Estimates from a network trained on simulations for possibly hypothetical materials (not calculations):

When BeCa3O4 (I-42m) is calculated with ML-DFT (r2SCAN), the conduction-band effective mass is 0.54 m_e.
When Ga12H12Mg (C2/c) is calculated with ML-DFT (r2SCAN), the conduction-band effective mass is 0.43 m_e.